Surrogate-model predictions for materials that may not exist (not calculations).

* a-Hf0.66Sr0.17Si0.17O1.447N0.255: ML-r²SCAN with HSE06's shift (remark: a learned potential made the glass; this method failed a lab check) predicted Tauc gap 4.4 eV
* amorphous Hf55Al29Ti13Sr3 oxide: ML-r²SCAN with HSE06's shift (remark: a learned potential made the glass; this method failed a lab check) predicted Tauc gap 4.3 eV
* a-Ge26Te32Se22S20: ML-r²SCAN with HSE06's shift (remark: a learned potential made the glass; this method failed a lab check) predicted Tauc gap 1.1 eV
* amorphous Sb39As23Si38: ML-r²SCAN with HSE06's shift (remark: a learned potential made the glass; this method failed a lab check) predicted Tauc gap 0.5 eV
* a-(HfO2)0.698(Ga2O3)0.183(ZnO)0.118: ML-r²SCAN with HSE06's shift (remark: a learned potential made the glass; this method failed a lab check) predicted Tauc gap 5.0 eV
* a-Al30Si41Se29: ML-r²SCAN with HSE06's shift (remark: a learned potential made the glass; this method failed a lab check) predicted Tauc gap 1.8 eV
* a-(TiO2)0.624(Ta2O5)0.274(CaO)0.102: ML-r²SCAN with HSE06's shift (remark: a learned potential made the glass; this method failed a lab check) predicted Tauc gap 4.2 eV
* amorphous Al50Hf30Ca20 oxide: ML-r²SCAN with HSE06's shift (remark: a learned potential made the glass; this method failed a lab check) predicted Tauc gap 5.8 eV
* amorphous Si37Zr32Y31 oxide: ML-r²SCAN with HSE06's shift (remark: a learned potential made the glass; this method failed a lab check) predicted Tauc gap 5.6 eV
* a-Ti44Sn26Se30: ML-r²SCAN with HSE06's shift (remark: a learned potential made the glass; this method failed a lab check) predicted Tauc gap 1.8 eV
* amorphous B69Cr31 oxide: ML-r²SCAN with HSE06's shift (remark: a learned potential made the glass; this method failed a lab check) predicted Tauc gap 4.1 eV
* amorphous B59Si25Ta16 oxide: ML-r²SCAN with HSE06's shift (remark: a learned potential made the glass; this method failed a lab check) predicted Tauc gap 5.5 eV
* a-Ti31Sb14Te34Se21: ML-r²SCAN with HSE06's shift (remark: a learned potential made the glass; this method failed a lab check) predicted Tauc gap 1.3 eV
* amorphous Al49Ta35Zr16 oxide: ML-r²SCAN with HSE06's shift (remark: a learned potential made the glass; this method failed a lab check) predicted Tauc gap 4.9 eV
* amorphous Nb50Si43Bi7 oxide: ML-r²SCAN with HSE06's shift (remark: a learned potential made the glass; this method failed a lab check) predicted Tauc gap 4.4 eV
* a-Ge37Te38S25: ML-r²SCAN with HSE06's shift (remark: a learned potential made the glass; this method failed a lab check) predicted Tauc gap 0.7 eV
* a-(Al2O3)0.57(La2O3)0.43: ML-r²SCAN with HSE06's shift (remark: a learned potential made the glass; this method failed a lab check) predicted Tauc gap 5.8 eV
* a-(Ta2O5)0.504(SiO2)0.236(HfO2)0.189(Al2O3)0.071: ML-r²SCAN with HSE06's shift (remark: a learned potential made the glass; this method failed a lab check) predicted Tauc gap 4.9 eV
* a-(Al2O3)0.512(HfO2)0.244(Nb2O5)0.114(ZrO2)0.13: ML-r²SCAN with HSE06's shift (remark: a learned potential made the glass; this method failed a lab check) predicted Tauc gap 4.5 eV
* a-(HfO2)0.868(Al2O3)0.058(TiO2)0.074: ML-r²SCAN with HSE06's shift (remark: a learned potential made the glass; this method failed a lab check) predicted Tauc gap 4.5 eV
* a-Si0.47Hf0.38Zr0.15O0.878N0.748: ML-r²SCAN with HSE06's shift (remark: a learned potential made the glass; this method failed a lab check) predicted Tauc gap 3.7 eV
* a-Si0.56B0.44O0.712N0.712: ML-r²SCAN with HSE06's shift (remark: a learned potential made the glass; this method failed a lab check) predicted Tauc gap 5.0 eV
* a-(TiO2)0.5(BaO)0.5: ML-r²SCAN with HSE06's shift (remark: a learned potential made the glass; this method failed a lab check) predicted Tauc gap 4.7 eV
* amorphous Sn59Ga15Sr13In13 oxide: ML-r²SCAN with HSE06's shift (remark: a learned potential made the glass; this method failed a lab check) predicted Tauc gap 2.5 eV